Approximate values from a learned model (not first-principles results).

ML-r2SCAN+U run on Fe2Si3O8 (No. 12), 300 K finished: κ_L (isotopically pure) = 11.8 W m-1 K-1